Surrogate-model predictions

When CoPt(101) (P4/mmm) deposited on CdTe(110) (F-43m) is calculated with estimated r²SCAN+rVV10 (remark: this method failed a lab check: work of separation), the work of separation (WoS) is 1.3 J m-2.
We ran estimated r²SCAN+rVV10 on Mo2C(010) (Pbcn) deposited on TbMg(110) (Pm-3m) and found that its work of separation (WoS) is 3.27 J m-2.
We ran estimated r²SCAN+rVV10 on VH2(111) (Fm-3m) deposited on Ru2Si(001) (Pnma) and found that its work of separation (WoS) is 3.05 J m-2.
We ran estimated r²SCAN+rVV10 on the NiSi(210) (MnP type)–Pb(001) interface (remark: this method has passed no lab check, and failed one on pairs that react) and found that its interfacial cleavage energy is 1.56 J m-2.
When Bi2SiO5(100) (Cmc21) deposited on AlGa3N4(010) (Cm) [wurtzite (11-20)] is calculated with estimated r²SCAN+rVV10, the work of separation (WoS) is 2.9 J m-2.
When Sc2C(0001) (P-3m1) deposited on NbN(10-11) (P-6m2) is calculated with estimated r²SCAN+rVV10, the work of separation (WoS) is 2.81 J m-2.
When BaO2(110) (I4/mmm) deposited on ZnSiN2(010) (Pna21) is calculated with estimated r²SCAN+rVV10, the work of separation (WoS) is 0.81 J m-2.
We ran estimated r²SCAN+rVV10 on TaIrTe4(001) (Pmn21) deposited on Hf3AlN(001) (Cmcm) and found that its work of separation (WoS) is 1.5 J m-2.
We ran estimated r²SCAN+rVV10 on Dy(10-10) (P63/mmc) deposited on Gd2BiO2(001) (I4/mmm) and found that its work of separation (WoS) is 2.57 J m-2.
When CoGa(110) (Pm-3m) deposited on SiO2(01-11) (P3221) is calculated with estimated r²SCAN+rVV10 (remark: this method failed a lab check: work of separation), the work of separation (WoS) is 1.45 J m-2.
When NaMgF3(001) (Pnma) deposited on ErNiSb(110) (F-43m) is calculated with estimated r²SCAN+rVV10, the work of separation (WoS) is 0.82 J m-2.
We ran estimated r²SCAN+rVV10 on Pt2Si3(0001) (P63/mmc) deposited on W2C(101) (Pbcn) and found that its work of separation (WoS) is 4.07 J m-2.
We ran estimated r²SCAN+rVV10 on the MgB-terminated MgB2(10−14) (aluminium diboride type)–Ru(0001) interface (remark: this method has passed no lab check, and failed one on pairs that react) and found that its interfacial cleavage energy is 3.57 J m-2.
When Cu3Au(100) (Pm-3m) deposited on CuBSe2(101) (I-42d) is calculated with estimated r²SCAN+rVV10 (remark: this method failed a lab check: work of separation), the work of separation (WoS) is 2 J m-2.
We ran estimated r²SCAN+rVV10 on As(0001) (R-3m) deposited on ZrSi(010) (Cmcm) and found that its work of separation (WoS) is 0.75 J m-2.
When F-43m GaAs(110) on P4/nmm LaCuOS(102) is calculated with estimated r²SCAN+rVV10, the work of separation (WoS) is 0.84 J m-2.
When TaSi2(0001) (P6422) deposited on RuAl(110) (Pm-3m) is calculated with estimated r²SCAN+rVV10, the work of separation (WoS) is 4.86 J m-2.
We ran estimated r²SCAN+rVV10 on Cu2CdGeTe4(001) (I-42m) deposited on Na2Te(111) (Fm-3m) and found that its work of separation (WoS) is 0.42 J m-2.
When Cmce BaB2Se6(001) on I-42d CuAlSe2(110) is calculated with estimated r²SCAN+rVV10, the work of separation (WoS) is 0.26 J m-2.
We ran estimated r²SCAN+rVV10 on the Re-terminated ReB2(0001) (rhenium diboride type)–Rh(111) interface (remark: this method has passed no lab check, and failed one on pairs that react) and found that its interfacial cleavage energy is 5.39 J m-2.
When Fd-3m SrPd2(111) on P6/mmm LaGa2(0001) is calculated with estimated r²SCAN+rVV10, the work of separation (WoS) is 2.04 J m-2.
We ran estimated r²SCAN+rVV10 on MgB2(10-11) (P6/mmm) deposited on CaSe(100) (Fm-3m) (remark: this method failed a lab check: work of separation) and found that its work of separation (WoS) is 0.69 J m-2.
We ran estimated r²SCAN+rVV10 on V3Sb(100) (Pm-3n) deposited on ScS(100) (Fm-3m) and found that its work of separation (WoS) is 1.72 J m-2.
When Ti2GaC(0001) (P63/mmc) deposited on CdS(0001)A (P63mc) is calculated with estimated r²SCAN+rVV10 (remark: this method failed a lab check: work of separation), the work of separation (WoS) is 3.78 J m-2.